Estimates for ideal, clean interfaces

ML-r2SCAN+rVV10 gives Fm-3m YP(100) on Pnma SrCaGe(001) (remark: this method failed a lab check: work of separation) a work of separation of 0.86 J/m².
ML-r2SCAN+rVV10 predicts that a rhombohedral PdCoO₂(011̄2)/trigonal MgAl₂C₂(0001) junction (remark: this method failed a lab check: work of separation) has a work of separation of 1.97 J/m².
ML-r2SCAN+rVV10 gives CuZn(110) on Zr-ended ZrB2(0001) (aluminium diboride structure) (remark: this method has passed no lab check, and failed one on pairs that react) a work of separation of 3.7 J/m².
ML-r2SCAN+rVV10 gives a pyrite-type PdSb₂(111)/MoSi2-type OsAl₂(101) junction (remark: this method failed a lab check: work of separation) a work of separation of 2.83 J/m².
ML-r2SCAN+rVV10 gives a cubic AuZn(111)/orthorhombic RuP₂(010) junction (remark: this method failed a lab check: work of separation) a work of separation of 1.82 J/m².
ML-r2SCAN+rVV10 predicts that a trigonal Sb₂Te(0001)/hexagonal MoP(0001) junction has a work of separation of 2.2 J/m².
ML-r2SCAN+rVV10 gives Im-3m Na(100) on Fm-3m Pd(100) a work of separation of 1.91 J/m².
ML-r2SCAN+rVV10 gives an orthorhombic Pd₇Se₄(010)/monoclinic Ta₂Te₃(201̄) junction a work of separation of 0.92 J/m².
ML-r2SCAN+rVV10 predicts that a cubic LaPd₃(110)/orthorhombic Zn₂SnO₄(001) [spinel (100)] junction (remark: this method failed a lab check: work of separation) has a work of separation of 2.48 J/m².
ML-r2SCAN+rVV10 predicts that a tetragonal Ba₂ZnN₂(001)/rhombohedral RbTmS₂(0001) junction has a work of separation of 0.33 J/m².
ML-r2SCAN+rVV10 predicts that an orthorhombic ScGe(010)/rhombohedral Bi₂Se₃(0001) junction (remark: this method failed a lab check: work of separation) has a work of separation of 0.98 J/m².
ML-r2SCAN+rVV10 gives a high-temperature BaGeO₃(001)/orthorhombic P(010) junction a work of separation of 0.41 J/m².
ML-r2SCAN+rVV10 gives an orthorhombic LaScO₃(001)/α-Ge₃N₄(101̄0) junction a work of separation of 2.28 J/m².
ML-r2SCAN+rVV10 predicts that a cubic ScAl₃(110)/ilmenite-type CaSnO₃(101̄4) junction (remark: this method failed a lab check: work of separation) has a work of separation of 2.4 J/m².
ML-r2SCAN+rVV10 gives a rhombohedral Al₄C₃(0001)/palmierite-type Ba₃P₂O₈(0001) junction a work of separation of 0.41 J/m².
ML-r2SCAN+rVV10 predicts that P6/mmm SrAg5(0001) on Pm-3m LaPd3(111) has a work of separation of 2.24 J/m².